Surrogate-model predictions for possibly hypothetical materials (not calculations).

With ML-HSE06 on a learned potential's paths, we obtain for Cd migration by the vacancy mechanism in HgCdTe2 (P-4m2) (charge: 2, path: the easiest) a barrier height for migration of 1.09 eV.
Calculations on a KNdS2(10-14)/cubic C(110) junction with ML-r²SCAN+rVV10 with HSE06 band edges (remark: 4f levels left out) yield a valence band offset Ev(film) − Ev(substrate) of -0.30 eV.
With ML-DD-RSH-CAM, we obtain for Cd on Ag's site in Ag2CdSnS4 (Pc) (remark: further charges may be stable) a (+/0) charge transition level above the VBM of 2.05 eV.
With ML-DFT-r2SCAN, we obtain for RaAg2GeS4 (I222, No. 23) a high-frequency dielectric constant ε∞ (r2SCAN) of 5.73.
With ML-DFT-r2SCAN, we obtain for Hf16SnPt6O46 (P21, No. 4) a high-frequency dielectric constant ε∞ (r2SCAN) of 5.40.
With ML-DFT-r2SCAN, we obtain for a-AlBP (atomic ratio Al:B:P = 8:18:74) (remark: a learned potential made the glass) a mass density of 3.27 g/cm³.
With ML-r²SCAN+rVV10 with HSE06 band edges, we obtain for Pm-3m MgAu(100) on R-3m Bi2Se3(0001) (remark: this method failed a lab check) an n-type SBH of -0.85 eV.
Calculations on amorphous Sn51Sb29W14Zn6 oxide with ML-r²SCAN+rVV10 (remark: a learned potential made the glass) yield a mass density of 6.31 g/cm³.